Surrogate-model predictions

| crystal | theory | work of separation [J/m²] |
|---|---|---|
| TaN(10-10) (P-6m2) covered by Y5Si3(0001) | ML-estimated r2SCAN+rVV10 | 1.8 |